Output of a DFT surrogate (not calculations):

ML-RPBE predicts that the (100) orthorhombic AlGa₂Y₂ surface [Immm] has an energy of adsorption of CO (GGA-RPBE) of -1.32 eV.
ML-r2SCAN predicts that the (110) monoclinic Cl₉In₂Nb₃ surface [C2/m] has a surface energy σ of 0.07 J m-2.